ML estimates for materials that may not exist (not calculations)

Calculations on Sr2Mg2VF12 (P-1, triclinic) with ML-r²SCAN+U yield a net magnetization of 0.065 T.